Neural-network predictions for known or invented materials.

We ran ML-r2SCAN meta-GGA on IrZr2Al4C6 (R-3m) and found that its stiffness matrix element C11 is 415 GPa.
When Zr2As6O13 (C2/m) is calculated with ML-r2SCAN meta-GGA, the stiffness matrix element C11 is 74 GPa.
We ran ML-r2SCAN meta-GGA on Sr3ZrAl8 (R3m) and found that its stiffness matrix element C11 is 131 GPa.
When Co2Pt9Rh4Au9 (Pm) is calculated with ML-r2SCAN meta-GGA, the stiffness matrix element C11 is 294 GPa.
When Mn5Sr3 (Pmn21) is calculated with ML-r2SCAN meta-GGA, the stiffness matrix element C11 is 58 GPa.
We ran ML-r2SCAN meta-GGA on HfRh5Co2 (I4/mmm) and found that its stiffness matrix element C11 is 351 GPa.
We ran ML-r2SCAN+rVV10 on Si7H8O4Se (P21) and found that its stiffness matrix element C11 is 33 GPa.
When K2HBr2O6Cl (Pca21) is calculated with ML-r2SCAN meta-GGA, the stiffness matrix element C11 is 35 GPa.
We ran ML-r2SCAN+U on Ca4Y2SnRu2O13 (C2/c) and found that its stiffness matrix element C11 is 237 GPa.
When Sr6TaO8 (Fm-3m) is calculated with ML-r2SCAN meta-GGA, the stiffness matrix element C11 is 169 GPa.
We ran ML-r2SCAN+U on YCoGa5O10 (P21/c) and found that its stiffness matrix element C11 is 244 GPa.
We ran ML-r2SCAN meta-GGA on Cr2IrB2 (Pnnm) and found that its stiffness matrix element C11 is 389 GPa.
When Ni3Fe(CN)3 (P63/m) is calculated with ML-r2SCAN meta-GGA, the stiffness matrix element C11 is 173 GPa.
When Pd2S3 (P-3m1) is calculated with ML-r2SCAN+rVV10, the stiffness matrix element C11 is 137 GPa.
When Mn2Pd3Ag3 (R32) is calculated with ML-r2SCAN meta-GGA, the stiffness matrix element C11 is 178 GPa.
When CaNi2(NbO4)2 (R-3) is calculated with ML-r2SCAN+U, the stiffness matrix element C11 is 185 GPa.
We ran ML-r2SCAN+U on PdMnSr2F8 (C2/m) and found that its stiffness matrix element C11 is 102 GPa.
When Ca3CrPt2 (P4/mmm) is calculated with ML-r2SCAN meta-GGA, the stiffness matrix element C11 is 93 GPa.
When CaPd4In3 (R-3m) is calculated with ML-r2SCAN meta-GGA, the stiffness matrix element C11 is 168 GPa.
When AgCr4SnSe8 (F-43m) is calculated with ML-r2SCAN meta-GGA, the stiffness matrix element C11 is 88 GPa.
When BaMg5Pd9Au (C2/m) is calculated with ML-r2SCAN meta-GGA, the stiffness matrix element C11 is 152 GPa.
When CrIr2 (P63/mmc) is calculated with ML-r2SCAN meta-GGA, the stiffness matrix element C11 is 583 GPa.
When NiAuS2 (R-3m) is calculated with ML-r2SCAN meta-GGA, the stiffness matrix element C11 is 119 GPa.
We ran ML-r2SCAN+rVV10 on K6OCl4 (R-3c) and found that its stiffness matrix element C11 is 33 GPa.